Machine-learning estimates, not calculations

Compound & Method & Interface separation energy [J m⁻²] \\
\hline
P-3m1 Ta2C(01-11) on Pm-3m ScPd3(110) & ML-estimated r²SCAN+rVV10 & 3.8 \\